Machine-learning estimates, not calculations

monoclinic ZrO₂, (Ga(Zr)–Liᵢ) defect complex | estimated HSE06 (remark: shallow levels aren't counted) | transition level above valence band (+1/0): 0.57 eV
YF3 (Pnma), Zr migration by the interstitial mechanism, orthorhombic, charge +4 | surrogate HSE06 | migration barrier: 2.32 eV
LiTaO3 (R3c), Sc migration by the interstitial mechanism, rhombohedral, charge +3 | ML-r2SCAN | migration barrier: 2.59 eV
diamond cubic Si, complex of substitutional Re and a vanadium interstitial | estimated HSE06 (remark: shallow levels aren't counted) | transition level above valence band (+1/0): 0.75 eV
alpha-quartz GeO₂, (Mg(Ge)–S(O)) defect complex | ML-predicted HSE06 (remark: shallow levels aren't counted) | transition level above valence band (+3/+2): 1.02 eV
hexagonal La2O3 (P-3m1), Ca on La's site next to interstitial Cl | ML-predicted HSE06 (remark: shallow levels aren't counted) | transition level above valence band (+1/0): 0.82 eV
α-Al₂O₃, (In(Al)–Si(O)) defect complex | surrogate HSE06 (remark: shallow levels aren't counted) | transition level below conduction band (+4/+2): 5.71 eV
monoclinic HfO₂, (Ti(Hf)–Feᵢ) defect complex | surrogate HSE06 | binding energy (positive if they attract) (Ti_Hf(0) + Fe_i(+2) → Ti_Hf–Fe_i(+2)): 0.54 eV
4H-SiC (P63mc), Se on C's site next to a vacancy of C | estimated HSE06 (remark: shallow levels aren't counted) | transition level above valence band (+4/+3): 0.52 eV
Si2N2O (Cmc21), La on Si's site next to Ta on Si's site | ML-predicted HSE06 (remark: shallow levels aren't counted) | transition level above valence band (0/-1): 4.93 eV
zircon (ZrSiO₄), (F(O)–Nb(Si)) defect complex | surrogate HSE06 | binding energy (positive if they attract) (F_O(-1) + Nb_Si(-1) → F_O–Nb_Si(-2)): 0.91 eV
alpha-SnO (P4/nmm), (F(O)–Si(Sn)) defect complex | ML-HSE06 | binding energy (positive if they attract) (between neutral defects): 0.08 eV